Compound & Space group & System & Method & Energy to exchange two nearby atoms [eV] \\
\hline
Ti-Ir compound TiIr3 & P6_3/mmc & Ir_Ti–Ti_Ir double antisite, charge: 0 & ML-r2SCAN meta-GGA & 1.98 \\
Mg-Ni-Pb compound Mg4NiPb & P2/m & Pb_Mg–Mg_Pb double antisite, charge: 0 & ML-r2SCAN meta-GGA & 0.75 \\